Machine-learning estimates, not calculations

A vanadium interstitial adjacent to an As atom occupying a Si lattice site in sinoite (disilicon dinitride oxide) was studied in ML-estimated HSE06, where its binding energy (positive if they attract) (between neutral defects) equals 3.52 eV. A nearest-neighbor pair of a vacancy on the Ge site and Mn substituting for Si in zinc-blende SiGe (F-43m) (an ordered alloy) was studied in ML-HSE06, where its neutral-state association energy equals 1.5 eV. Silver on the aluminum site next to an extra, interstitial hydrogen atom in rhombohedral LaAlO3 was studied in surrogate HSE06 (remark: shallow levels aren't counted), where its 0/-1 level, VBM-referenced equals 1.3 eV. Substitutional Hf on the Ge sublattice beside As substituting for Ge in alpha-quartz GeO2 (P3121) was studied in estimated HSE06 (remark: shallow levels aren't counted), where its energy of the +1/-1 transition below the conduction band bottom equals 1.24 eV. Within surrogate HSE06, C on N's site next to interstitial Na in wurtzite AlN is found to have a reaction energy gain for C_N(0) + Na_i(+1) → C_N–Na_i(+1) of 0.41 eV. The nearest-neighbour configuration of one Cl atom in an interstitial position and the Se-on-O substitution in rock-salt MgO was studied in ML-predicted HSE06, where its charge-conserving binding energy for Se_O(+1) + Cl_i(+1) → Se_O–Cl_i(+2) equals 0.29 eV. Within surrogate HSE06, migration of interstitial Se in HfZrO4 (Pc) (ordered ferroelectric, charge 0) is found to have a diffusion barrier of 0.91 eV. Within ML-predicted HSE06, the 1NN complex of an extra N atom between lattice sites with Hf on the W sublattice in 2H-WSe2 (P63/mmc) (remark: shallow levels aren't counted) is found to have a transition level below conduction band (0/-1) of 0.64 eV. Within ML-predicted HSE06, Nb on the Mo sublattice and Al substituting for Mo side by side in 2H-MoS2 (remark: shallow levels aren't counted) is found to have a -1/-2 level, VBM-referenced of 0.35 eV. Within ML-predicted HSE06, a complex of substitutional Sc on the Hf site and B at a site normally held by Hf at nearest-neighbour separation in monoclinic HfO2 is found to have a neutral complex dissociation energy of 1.1 eV. Al on the Zn site paired with Be on the Ga site in InGaZnO4 (P2/m) (an ordered alloy) was studied in estimated HSE06 (remark: shallow levels aren't counted), where its transition level for +1/0 relative to the VBM equals 0.41 eV. Within ML-predicted HSE06, Ge_i(+2) in Al2O3 (corundum) is found to have an energy barrier for diffusion (excluding formation) of 2.46 eV. Within surrogate HSE06, the W-on-B substitution immediately neighbouring Cd on the B sublattice in cubic BN (remark: shallow levels aren't counted) is found to have a location of ε(+1/0) above the valence band edge of 3.17 eV. A single La atom replacing Ga adjacent to substitutional Mo on the Ga site in zinc-blende GaP was studied in ML-HSE06 (remark: shallow levels aren't counted), where its transition level above valence band (0/-1) equals 1.75 eV. Within ML-predicted HSE06, the Nb_Ga substitutional defect adjacent to the Ca_Ga substitutional defect in wurtzite GaN is found to have a charge-conserving binding energy for Ca_Ga(-1) + Nb_Ga(+1) → Ca_Ga–Nb_Ga(0) of 0.72 eV. Within ML-estimated HSE06, silicon replacing a hafnium atom beside a lutetium atom occupying a hafnium site in HfSiO4 (I41/amd) is found to have a binding energy (positive if they attract) (Lu_Hf(-1) + Si_Hf(+2) → Lu_Hf–Si_Hf(+1)) of 0.9 eV. The nearest-neighbour configuration of one S atom in place of a host O atom and the Y-on-Sn substitution in alpha-SnO was studied in surrogate HSE06, where its reaction energy gain for S_O(0) + Y_Sn(+1) → S_O–Y_Sn(+1) equals -0.05 eV. Within estimated HSE06, the nearest-neighbour configuration of Al on the Ge sublattice and the Cd_Ge substitutional defect in diamond-cubic Ge (Fd-3m) is found to have an energy released by the reaction Al_Ge(-1) + Cd_Ge(-2) + h⁺ → Al_Ge–Cd_Ge(-2) of -0.35 eV. Hafnium substituting for yttrium paired with an extra, interstitial chlorine atom in bixbyite Y2O3 was studied in estimated HSE06 (remark: shallow levels aren't counted), where its -1/-2 charge-state transition energy above the VBM equals 5.63 eV. Within ML-predicted HSE06, a complex of the O_F substitutional defect and the Si_Ca substitutional defect at nearest-neighbour separation in CaF2 (Fm-3m) (remark: shallow levels aren't counted) is found to have a transition level above valence band (+1/-1) of 7.23 eV. Ag on the La sublattice with Te on the O sublattice as its nearest neighbour in hexagonal La2O3 was studied in estimated HSE06, where its binding energy with the Fermi level at the conduction band's bottom equals 1.08 eV. Within ML-estimated HSE06, the F_i-K_i complex in low quartz (SiO2) (remark: shallow levels aren't counted) is found to have a transition level above valence band (+1/0) of 0.93 eV. The nearest-neighbour configuration of the Se-on-As substitution and a vacancy on the As sublattice in cubic GaAs was studied in ML-estimated HSE06, where its binding energy, neutral complex from neutral partners equals 1.3 eV. The +1 state of the interstitial Ni atom in SiC (P63mc) (4H) was studied in ML-predicted HSE06, where its long-range migration barrier equals 1.59 eV.